Surrogate-model predictions

According to ML-estimated HSE06 hybrid DFT, a complex of Ga at the O position and Sr at the Si position (GaO–SrSi) in zircon-type hafnium(IV) silicate (remark: shallow levels aren't counted) has a transition level above valence band (-2/-3) of 5.08 eV. According to ML-HSE06 hybrid DFT, a complex of La at the Mo position and W at the Mo position (LaMo–WMo) in 2H-moly disulfide (P63/mmc) (remark: shallow levels aren't counted) has a transition level above valence band (+1/0) of 0.03 eV. According to ML-estimated HSE06 hybrid DFT, a complex of In at the Hf position and a Zr monovacancy (InHf–VZr) in hafnium zirconate (Pc) (ordered alloy structure) (remark: shallow levels aren't counted) has a transition level above valence band (-1/-2) of 1.84 eV. At the ML-estimated HSE06 hybrid DFT level, a complex of Zn at the Sn position and a Cl interstitial defect (Zn_Sn–Cl_i) in rutile tin(IV) oxide (P42/mnm) (remark: shallow levels aren't counted) shows a transition level above valence band (+2/+1) of 0.07 eV. At the estimated HSE06 hybrid DFT level, In on C's site next to P on C's site in 3C-SiC (F-43m) (remark: shallow levels aren't counted) shows a transition level above valence band (+1/0) of 1.14 eV. According to ML-predicted HSE06 hybrid DFT, a complex of an O interstitial defect and a vanadium interstitial defect in elemental silicon (remark: shallow levels aren't counted) has a transition level above valence band (+2/+1) of 0.22 eV. At the estimated HSE06 hybrid DFT level, a complex of a Li interstitial defect and a Na interstitial defect (Li_i–Na_i) in low quartz (silicon(IV) oxide) (remark: shallow levels aren't counted) shows a transition level above valence band (+2/0) of 5.12 eV. According to ML-predicted HSE06 hybrid DFT, a complex of Re at the In position and an In monovacancy (ReIn–VIn) in cubic diindium trioxide (remark: shallow levels aren't counted) has a transition level above valence band (+3/+1) of 1.04 eV. According to estimated HSE06 hybrid DFT, a complex of C at the Si position and a Co interstitial defect (C_Si–Co_i) in zincblende SiGe (F-43m) (ordered alloy structure) (remark: shallow levels aren't counted) has a transition level above valence band (+1/0) of 0.85 eV. At the estimated HSE06 hybrid DFT level, a complex of Na at the Al position and Sn at the Al position (NaAl–SnAl) in alpha-aluminum(III) oxide (R-3c) (remark: shallow levels aren't counted) shows a transition level above valence band (+1/0) of 0.87 eV. According to estimated HSE06 hybrid DFT, Si on Al's site next to interstitial vanadium (V, which isn't a vacancy) in rhombohedral LaAlO3 (R-3c) (remark: shallow levels aren't counted) has a transition level above valence band (+3/+2) of 3.22 eV. According to ML-predicted HSE06 hybrid DFT, a complex of Na at the In position and a F interstitial defect (Na_In–F_i) in indium gallium zinc oxide (P2/m) (ordered alloy structure) (remark: shallow levels aren't counted) has a transition level above valence band (-2/-3) of 2 eV.